Estimates, from a fitted model

Table. ML-estimated Youngs modulus [GPa].
Ti3Si0.3Ge0.7C2 [P63/mmc]: 317
Mg0.8Ca0.2O: 259
Ti0.75V0.25C: 476
Al1 B2 Ni2: 254
EuNi12Mg6: 139
V0.54Fe0.3663Co0.0037Al0.09: 261
Ti1.0255Zr0.05Al1.8957Ge0.0288: 195
Zr1.43Ti0.57O4: 225
Fe3.56Ge0.44N0.86: 193
C4 Ni1 Ta3 [Immm]: 425
B5 Cu1 Hf1 Mn1 Ta1 Zr1: 373
Ta4.09Ti3.91O0.02: 88
Al3 V5 [I4/mcm]: 185
C3 Ti1 W1 Zr1: 470
Al2 K1 Rh1: 55
C1 Rh2 Si1: 242
C5 Hf1 Mo1 Nb1 V1 Zr1: 437
Sc3 Si2 [P4/mbm]: 169
Hf0.43Ti0.57: 121
Co1 H1 O4 V1: 107
As1 Mn1 Os1: 194
Al1 N3 Ta4: 320
N1 Nb1 O4 Ti4: 296
O7 Rh2 Zr2: 251
As2 O13 Ru4: 209
Ba3 S8 V2: 41.8
MgAs2: 52
Ga0.1Ti0.9: 134
C3 Ga2 Mn3: 205
N1 Na9 Ti2 V8: 38.0
Au0.4Hg0.6: 38.4
RbCaAs4Ir4: 96